{"formula": "Nb2TiO4", "sg": "Cm", "xc": "ML-r2SCAN+U", "plasma frequency [eV]": 1.40}
{"formula": "Ti4TeSeO6", "sg": "C2/m", "xc": "ML-r2SCAN+rVV10", "plasma frequency [eV]": 2.32}
{"formula": "Al12Mg13Ca4", "sg": "I-43m", "xc": "ML-r²SCAN", "plasma frequency [eV]": 3.19}
{"formula": "Re5Si3Ru10", "sg": "P4mm", "xc": "ML-r²SCAN", "plasma frequency [eV]": 3.58}
{"formula": "Y3Fe2CoMg6", "sg": "R-3m", "xc": "ML-r²SCAN", "plasma frequency [eV]": 2.59}
{"formula": "Rh5Pt9Sn14SrBa6", "sg": "P-6m2", "xc": "ML-r²SCAN", "plasma frequency [eV]": 3.20}
{"formula": "SmAu2Y", "sg": "Fm-3m", "xc": "ML-r²SCAN", "plasma frequency [eV]": 5.28}
{"formula": "CuRuO3", "sg": "I4mm", "xc": "ML-r2SCAN+U", "plasma frequency [eV]": 2.49}
{"formula": "Co14Fe7Al9SmC9", "sg": "P4/mmm", "xc": "ML-r²SCAN", "plasma frequency [eV]": 1.82}
{"formula": "Ga6CuIrCa2", "sg": "P21/m", "xc": "ML-r²SCAN", "plasma frequency [eV]": 3.99}
{"formula": "TaAlBiO6", "sg": "P312", "xc": "ML-r²SCAN", "plasma frequency [eV]": 2.45}
{"formula": "NpNi2Sb4Pd8Rh", "sg": "P-6m2", "xc": "ML-r²SCAN", "plasma frequency [eV]": 3.02}